TcH4Sn(SO4)2·2H2O (P1) by ML-r2SCAN+U+rVV10 => electron effective mass 21.0 m_e
β-Al0.5In0.25Ga1.25O3/β-(Al0.75Ga0.25)2O3 heterojunction on β-Al0.5In0.5GaO3(010) by an ML model of a dielectric-dependent hybrid+SOC (remark: this method failed a lab check) => hole barrier from the first layer into the second 0.25 eV
SrTiO3/LaAl0.5In0.5O3 on K0.5Ag0.5Ta0.25Nb0.75O3(001) by an ML model of a dielectric-dependent hybrid+SOC (remark: this method failed a lab check) => hole barrier from the first layer into the second 0.44 eV
interface between Ti3SiC2 and β-Ga2O3(100) by ML-r²SCAN => interface energy -3.22 J/m²
K2SnCl6(100) [Fm-3m]/Si(110) [Fd-3m] interface, lattice match 2 by ML-r2SCAN+rVV10 with HSE06 band edges => valence offset (film less substrate) -2.54 eV
amorphous Si96Ge4 oxide by ML-r2SCAN+rVV10 (remark: a learned potential made the glass) => formation energy -2.92 eV/atom
Cs3AsS3 (P2_13) by ML-r2SCAN+rVV10 => bulk modulus 14.5 GPa
Ag2MgSnS4 (Pmn2_1), (010) face by ML-r2SCAN+rVV10 => ionization potential 5.79 eV